Surrogate-model predictions

With ML-r²SCAN+rVV10, we obtain for P63/mmc AuSn(0001) on P-3m1 SrMg2As2(0001) (remark: this method failed a lab check: work of separation) an ideal work of separation (W_sep) of 1.87 J m⁻².
With ML-r²SCAN+rVV10, we obtain for the CoAl(110)/zinc blende-structured BN(110) interface (remark: this method failed its lab check) a separation work of 2.08 J m⁻².